## AlBaCaCuO₃S (space group P4/nmm)
ML-HSE06+D3 results
estimated Eg: 2.89 eV

## Na4Pt2Si19 (space group P4232)
ML-HSE results
estimated Eg: 0.34 eV

## BrCl₅TiTl₂ (space group I4mm)
ML-HSE results
estimated Eg: 2.70 eV

## Ge₃Te₄ (space group Pnma)
ML-HSE results
estimated Eg: 0.00 eV

## CaO₆Si₂Ti (space group R3̄)
ML-HSE results
estimated Eg: 2.50 eV

## O₃₃S₁₁Si₈V₂₄ (space group Pba2)
ML-HSE results
estimated Eg: 1.23 eV

## BiIO₄TeZn (space group Pnma)
ML-G0W0 with spin-orbit coupling results
estimated Eg: 3.71 eV

## CsK3Cu2As2 (space group Pm)
ML-HSE06 with spin-orbit coupling results
estimated Eg: 1.66 eV

## Li₂TiF₆ (lithium titanium fluoride) (space group P321)
ML-HSE06 with spin-orbit coupling results
estimated Eg: 7.44 eV

## Hf₃Ti₃Ga₃Ag₁₃ intermetallic (space group C2/m)
ML-HSE results
estimated Eg: 0.00 eV

## BaPd(CN)₄·4H₂O (space group C2/c)
ML-HSE results
estimated Eg: 3.54 eV

## Sr₃Ti₂TaO₉ (strontium titanium tantalum oxide) (space group C2)
ML-HSE results
estimated Eg: 0.04 eV

## Ca₂Ti₃O₈ (calcium titanium oxide) (space group P4₃32)
ML-HSE results
estimated Eg: 4.80 eV

## GeMg₂O₃ (space group I4₁/acd)
ML-evGW0 results
estimated Eg: 3.80 eV

## Sm₉TaNb₂O₂₁ (samarium tantalum niobium oxide) (space group Cmcm)
ML-HSE results
remark: 4f levels left out
estimated Eg: 4.54 eV

## C₂₈H₃₂CdCl₂O₄P₂S₄ (space group P1̄)
ML-HSE results
estimated Eg: 3.82 eV